* RbSrSn2S6 in P4mm: ML-DFT-r2SCAN ρ_calc 3.65 g cm⁻³
* Mg2Be3TeS4 (001) in #119: ML-DFT-r2SCAN predicted forbidden gap width at the crystal surface 1.83 eV
* CrFe5Sn6 in C2/m: ML-DFT-r2SCAN spin polarisation of the current 50 %
* KSrBiTeO6 in Pc: ML-DFT-r2SCAN volume 14.5 Å^3/atom
* NdYCr2Te2O12 in #2, 300 K: ML-r²SCAN+U median mean free path of heat-carrying phonons 42 nm
* Nb2P in #51: ML-DFT-r2SCAN transverse acoustic velocity 3.76 km s⁻¹
* TePt2Al in #123: ML-DFT-r2SCAN reflectance R(λ_dip) 47.3 %
* ordered CuGa0.5Al0.5SeS in #1: ML-DFT-r2SCAN predicted logarithmic volume derivative of the minimum direct bandgap -5.39 eV